Estimates for ideal, clean interfaces

{"compound": "ZnCr2O4(111) with a V2AlC(0001) overlayer", "method": "surrogate r²SCAN+rVV10", "remark": "this method failed a lab check: work of separation", "work of separation [J/m²]": 2.9}
{"compound": "InSb(110) with a CoB(210) overlayer", "method": "surrogate r²SCAN+rVV10", "remark": "this method failed a lab check: work of separation", "work of separation [J/m²]": 1.5}
{"compound": "AlNbO4(001) with a rhombohedral MoS2(0001) overlayer", "method": "surrogate r²SCAN+rVV10", "work of separation [J/m²]": 0.4}
{"compound": "Os(0001)/PbO(001) interface", "method": "surrogate r²SCAN+rVV10", "remark": "this method failed a lab check: a work of adhesion's change between two substrates", "work of separation [J/m²]": 1.1}
{"compound": "TlInSe2(100) with a Nb2AlC(0001) overlayer", "method": "surrogate r²SCAN+rVV10", "remark": "this method failed a lab check: work of separation", "work of separation [J/m²]": 2.4}
{"compound": "CaUO4(01-12) with a Cu3PSe4(010) overlayer", "method": "surrogate r²SCAN+rVV10", "work of separation [J/m²]": 0.7}
{"compound": "Pd(001)/LaScO3(001) interface", "method": "surrogate r²SCAN+rVV10", "remark": "this method failed a lab check: a work of adhesion's change between two substrates", "work of separation [J/m²]": 1.6}
{"compound": "KYS2(10-14) with a LaCd(100) overlayer", "method": "surrogate r²SCAN+rVV10", "remark": "this method failed a lab check: work of separation", "work of separation [J/m²]": 0.9}
{"compound": "BaBiO3(10-1) with a Rh2S3(010) overlayer", "method": "surrogate r²SCAN+rVV10", "work of separation [J/m²]": 1.2}
{"compound": "Pm-3m RuAl(100) on Imma Zn2SnO4(010) [spinel (110)]", "method": "surrogate r²SCAN+rVV10", "remark": "this method failed a lab check: work of separation", "work of separation [J/m²]": 3.6}
{"compound": "OsSb2(110) with an In(001) overlayer", "method": "surrogate r²SCAN+rVV10", "remark": "this method failed a lab check: work of separation", "work of separation [J/m²]": 1.4}
{"compound": "Nb2AlC(0001) with a MgAu(100) overlayer", "method": "surrogate r²SCAN+rVV10", "work of separation [J/m²]": 3.4}
{"compound": "Pt2Te3(0001) with a FePt(101) overlayer", "method": "surrogate r²SCAN+rVV10", "work of separation [J/m²]": 1.4}
{"compound": "Nb5Ge3(110) with a Gd2BiO2(001) overlayer", "method": "surrogate r²SCAN+rVV10", "work of separation [J/m²]": 2.9}
{"compound": "P213 RhSi(111) on I4/mcm Co2B(101)", "method": "surrogate r²SCAN+rVV10", "work of separation [J/m²]": 4}
{"compound": "YTaO4(001) with a Pt3Si(10-1) overlayer", "method": "surrogate r²SCAN+rVV10", "remark": "this method failed a lab check: work of separation", "work of separation [J/m²]": 1.2}